Predictions of a model fitted to DFT for real and hypothetical materials (not first-principles results).

Sn3MnN [Cmcm]
functional: ML-r2SCAN
electrical resistivity at 300 K: 48 uOhm cm

cubic HfN(100) with a tetragonal Ba₂PbO₄(110) overlayer
functional: ML-r²SCAN+rVV10
remark: this method failed a lab check
work of separation W_sep: 3.5 J/m2

CsCl-type NdCd(100)/tetragonal Sr₃SiO₅(110) Schottky contact
functional: ML-r²SCAN+rVV10 with HSE06 band edges
remark: this method failed a lab check; 4f levels left out
n-type Schottky barrier: 1.7 eV

MoRaO₄ [I4₁/a]
functional: ML-r2SCAN
E_f: -2.7 eV per atom

IrY₆P [P4/mmm]
functional: ML-r2SCAN
shear modulus: 29 GPa

SnLa₄Se₈ [R3̄m], T/K = 300
functional: ML-r2SCAN
κL (isotopically pure): 1.0 W/(m K)

AlₓGa₁₋ₓSb (x = 0.875)/Hg₀.₅₆₂₅Zn₀.₄₃₇₅S₀.₆₈₇₅Se₀.₃₁₂₅ heterojunction, coherently strained to (001)-oriented InP
functional: ML-HSE06 + SOC
remark: this method failed a lab check
valence-band offset (first layer minus the second layer): 1.2 eV

GaMg₄Li₃ [R3̄m]
functional: ML-PBEsol + SOC
electrical resistivity at 300 K: 11 uOhm cm

Ni10AsN3O24 [R32]
functional: ML-r2SCAN
shear modulus: 59 GPa

CuK₅Se₂ [P6₃/mmc]
functional: ML-HSE06
optical dielectric constant: 3.6

Mg8Zn15SnSe8S16 [P1]
functional: ML-r²SCAN+rVV10
predicted electronic band gap: 1.6 eV

EuSi₂ on β-Ga₂O₃(001)
functional: ML-r2SCAN
interfacial energy σ: -1.8 J/m2

Td-WTe₂(001) with a tetragonal TiGa₃(001) overlayer
functional: ML-r²SCAN+rVV10
remark: this method failed a lab check
work of separation W_sep: 0.9 J/m2

a-La₀.₄₃W₀.₄₁Bi₀.₁₆O₂.₁₁₅
functional: ML-r²SCAN+rVV10
remark: a learned potential made the glass
mass density ρm: 6.7 g/cc

Sr₃SbP [P2₁/c]
functional: ML-r²SCAN+rVV10
E_f: -1.2 eV per atom

ZnTe/CdₓMg₁₋ₓS (x = 0.625) heterojunction, coherently strained to (001)-oriented InP
functional: ML-HSE06 + SOC
remark: this method failed a lab check
valence-band offset (first layer minus the second layer): 1.8 eV